According to ML-r2SCAN meta-GGA, NZP-type CaHf4(PO4)6 has a bulk modulus B of 75 GPa.

At the ML-r2SCAN+rVV10 level, the Li2Pt(ONa)6 bilayer (remark: this method failed a lab check) shows a separation work of 0.374 J/m^2.